Machine-learning estimates, not calculations

Formula	Symmetry	Case	Theory	Remark	Result
wurtzite AlN	-	Ni interstitial defect paired with a Sr dopant on an Al site	ML-hybrid DFT (HSE06)	shallow levels aren't counted	(1+/0) charge transition level above the VBM 1.94 eV
alpha-Al2O3	R-3c	Cd on Al's site next to Nb on Al's site	ML-predicted hybrid DFT (HSE06)	shallow levels aren't counted	(2+/1+) charge transition level above the VBM 0.17 eV